crystal  method  remark  CBO (In₀.₉₃₇₅Ga₀.₀₆₂₅As₀.₈₁₂₅P₀.₁₈₇₅ − AlP₀.₈₁₂₅Sb₀.₁₈₇₅) [eV]
AlSb₀.₁₈₇₅P₀.₈₁₂₅/In₀.₉₃₇₅Ga₀.₀₆₂₅As₀.₈₁₂₅P₀.₁₈₇₅ heterojunction, (001) orientation, at the in-plane lattice constant of InP  ML-HSE06 with spin–orbit coupling  this method failed a lab check  -0.4